A fitted model's guesses for real and hypothetical materials:

R3̄m Ca₂AsI(101̄1)/Pnma SrZnO₂(001) by ML-r2SCAN+rVV10 with HSE06 band edges => valence band offset of Ca₂AsI with respect to SrZnO₂ 2.31 eV
Cu₂PdZn [P4/mmm] by ML-r2SCAN => formation energy from the elements -0.26 eV atom⁻¹
Zn3Si2O7 [P21], O migration by the vacancy mechanism, charge: -2, path: the easiest by ML-HSE06 on a learned potential's paths => migration barrier Em 1.19 eV
Yb/c-BN(110) Schottky junction by ML-r2SCAN => specific interface energy γi 2.48 J/m^2
C₄H₅N₃ [Cmc2₁], (010) slab, from the bulk band edges by ML-HSE06 => valence band maximum below the vacuum level 6.23 eV
Sc₂SrTe₄ [Cmm2], La on the Sc site (LaSc) by ML-HSE06 (remark: further charges may be stable) => charge-state transition level (1+/0) referenced to the VBM 0.01 eV
P42/mnm MgF2(101) on I4/mcm Nb5Si3(100) by ML-r2SCAN+rVV10 (remark: this method failed a lab check) => interface separation energy 1.11 J/m^2
interface of AlAsSb (Sb content 25%) with In₀.₁₂₅Al₀.₅₆₂₅Ga₀.₃₁₂₅Sb grown on Zn₀.₆₂₅Cd₀.₃₇₅Se(001) by ML-HSE06 with spin–orbit coupling (remark: this method failed a lab check) => valence band offset of AlAs₀.₇₅Sb₀.₂₅ with respect to In₀.₁₂₅Al₀.₅₆₂₅Ga₀.₃₁₂₅Sb -1.00 eV
lead pyrotantalate [Ima2], (110) slab by ML-r2SCAN+rVV10 => valence band maximum below the vacuum level 5.84 eV
Ba2SrTe5 [Cm] by ML-r2SCAN+rVV10 => K0 29.1 GPa
interface of ZnS₀.₂₅Se₀.₅Te₀.₂₅ with InAlAs (In content 18.75%) grown on GaAs(110) by ML-HSE06 with spin–orbit coupling (remark: this method failed a lab check) => valence band offset of ZnS₀.₂₅Se₀.₅Te₀.₂₅ with respect to In₀.₁₈₇₅Al₀.₈₁₂₅As -0.34 eV
AuGe₂P₄Si [Fmm2], (130) slab by ML-RPBE => ΔE_H (RPBE) -0.59 eV
Ge₂O₈RhTa [P2/c], (211) slab by ML-r2SCAN => valence band maximum below the vacuum level 6.36 eV
AlH₈N₄Na [P2₁/c] by ML-r2SCAN+rVV10 => average electron effective mass 0.49 m_0
B13F14Cl2MgN2 [Imm2] by ML-r2SCAN+rVV10 and HSE06 => ε(0) 3.62
a-Si–Al–La–O (23 at.% Si, 6.7 at.% Al, 5.7 at.% La and 64.6 at.% O) by ML-HSE06 (remark: a learned potential made the glass) => estimated gap with tail states 5.72 eV